Estimates, from a fitted model

For each compound: ML-estimated elastic constant C33 [GPa]; ML-estimated Debye temperature [K]; ML-estimated heat of formation [eV/atom]; ML-estimated modulus of compression [GPa]
YB2Rh2C = 307 390 -0.61 210
Mo5AlB2 (I4/mcm, No. 140) = 410 500 -0.37 263
GaNaSe2 = 56 210 -1.02 30.9
Zr0.95Ce0.05O2 = 260 550 -3.81 170
DySi2RuRh2 (I4/mmm, No. 139) = 308 390 -0.98 188
Ba(CsTe)2 = 24.0 110 -1.54 13.9
ZnBrF = 40.1 220 -1.85 32.4
CoNi2B2Al = 392 590 -0.43 223
Zn0.0105Cd0.0245Zr0.035Al0.93N = 338 840 -1.58 195
Be2SeO4 = 142 490 -2.14 60
TaPt = 466 300 -0.65 263
ScSi3 = 185 590 -0.39 102
Ru2Si2Zr (I4/mmm, No. 139) = 334 420 -0.86 189
Y2Ga12Ni = 152 310 -0.39 81
MgP2 = 86 410 -0.53 51
Er2InAs3 = 137 250 -1.08 73
Sr(HO)2 = 35.5 340 -2.01 31.8
Ne3SiPt3 = 160 180 -0.48 97
CeAu4Sn2 (I4/mmm) = 135 160 -0.48 96
Ge0.7776B0.0324Se2 = 31.8 170 -0.26 15.7
LiN6 = 31.7 340 0.29 18.3
Ca3In3P5 = 104 310 -0.86 57
MgPbO3 (R3c) = 210 420 -1.82 142
YAl2Ni2C = 224 440 -0.60 141
Fe1.7595Sc0.1955V0.027O3 = 293 580 -1.94 202
In6GaSi6AsO25 = 257 510 -2.47 158
VGaO4 = 173 510 -2.29 111
CdGaAgTe3 = 71 170 -0.37 40.7
Pr3Re3Si5 = 227 310 -0.66 135